crystal & functional & remark & work of separation W$_{sep}$ [J/m2] \\
\hline
Sr$_3$P$_4$(100) [Fdd2] covered by NbC(100) [Fm$\bar{3}$m], coincidence cell 3 & ML-r²SCAN+rVV10 & this method failed a lab check & 0.99 \\
La$_2$O$_3$(01$\bar{1}$1) [P$\bar{3}$m1] covered by WSi$_2$(101) [I4/mmm] & ML-r²SCAN+rVV10 & this method failed a lab check & 1.28 \\
Ge(110) [Fd$\bar{3}$m] covered by NbFeSb(100) [F$\bar{4}$3m], coincidence cell 2 & ML-r²SCAN+rVV10 & this method failed a lab check & 2.50 \\
Pd$_4$Se(001) [P$\bar{4}$2$_1$c] covered by Y$_2$C(10$\bar{1}$4) [R$\bar{3}$m], coincidence cell 4 & ML-r²SCAN+rVV10 & this method failed a lab check & 3.79 \\
CuGaSe$_2$(101) [I$\bar{4}$2d] covered by SrCaSi(100) [Pnma] & ML-r²SCAN+rVV10 & this method failed a lab check & 1.40 \\
CaSe(100) [Fm$\bar{3}$m] covered by CaZnF$_4$(101) [I4$_1$/a] & ML-r²SCAN+rVV10 & this method failed a lab check & 1.14 \\
Ir(110) [Fm$\bar{3}$m] covered by Pd$_4$Se(100) [P$\bar{4}$2$_1$c] & ML-r²SCAN+rVV10 & this method failed a lab check & 4.58 \\
Ge(111) [Fd$\bar{3}$m] covered by PtSn(10$\bar{1}$0) [P6$_3$/mmc] & ML-r²SCAN+rVV10 & this method failed a lab check & 1.83 \\